Machine-learning estimates, not calculations

* Pt<sub>2</sub>Ge<sub>3</sub>(100) (Pnma)/AgInSe<sub>2</sub>(101) (I-42d): ML-predicted r²SCAN+rVV10 (remark: this method failed a lab check: work of separation) interfacial work of separation 1.41 J m⁻²
* R-3m KLaS2(10-14) on Fm-3m BaF2(110): ML-predicted r²SCAN+rVV10 interfacial work of separation 0.74 J m⁻²
* ZnS(111)B (F-43m)/BiO<sub>2</sub>(111) (C2/c): ML-predicted r²SCAN+rVV10 interfacial work of separation 0.97 J m⁻²
* Pm-3m FeRh(100) on Fm-3m La(100): ML-predicted r²SCAN+rVV10 interfacial work of separation 3.17 J m⁻²
* C(111) (Fd-3m)/RuTe<sub>2</sub>(111) (Pa-3): ML-predicted r²SCAN+rVV10 interfacial work of separation 2.15 J m⁻²
* KCl(100) (Fm-3m)/CaHBr(001) (P4/nmm): ML-predicted r²SCAN+rVV10 interfacial work of separation 0.14 J m⁻²
* V<sub>3</sub>Sb(111) (Pm-3n)/RhSi(111) (P2<sub>1</sub>3): ML-predicted r²SCAN+rVV10 interfacial work of separation 4.92 J m⁻²
* P3121 GeO2(10-11) on P21/m HfS3(001): ML-predicted r²SCAN+rVV10 interfacial work of separation 0.29 J m⁻²